Surrogate-model predictions

At the ML-estimated HSE06 hybrid DFT level, the Pd_Si–Cl_i pair in Si (remark: shallow levels aren't counted) shows a trap level E_t − E_v (0/−1) of 0.98 eV.
According to surrogate r2SCAN meta-GGA, diffusion of the S_As-V_As complex in GaAs (charge state 0) has a migration barrier of 2.47 eV.